Approximate values: calculated results with some random noise added.

If you need the conduction band offset of the top layer with respect to the bottom layer for the 2D heterostructure BiOI/WS2, approximate r²SCAN+rVV10 with HSE06 band edges gives about -0.9 eV.
Method: approximate HSE06 + spin-orbit coupling; property: segregation energy relative to the bulk; structure: B for Si in plane 4 (site 1, with 2 Ge and 2 Si as neighbours) at a contact of amorphous Ti0.50(Si,Ge)0.50 on Si0.5Ge0.5, sample 1; value: -0.49 eV.
For a system consisting of monolayer α-In2Se3 (octahedral In down) on NbS2, the approximate r²SCAN+rVV10 work of separation without relaxation is 0.5 J/m².
The approximate r2SCAN value of the minimum energy found with respect to the nearest pair for charge -2 and defect–defect distance 4.25 Å for O-site N next to Zr-site La in ZrSiO4 (I41/amd, No. 141) is about -0.3 eV.
Method: approximate HSE06; property: migration barrier for 3D diffusion; structure: interstitial Al diffusion in fluorite-type CaF2 (q=+3) (remark: 2 of the search's elastic bands or relaxations gave no result, which could hide a lower path); value: about 1.9 eV.
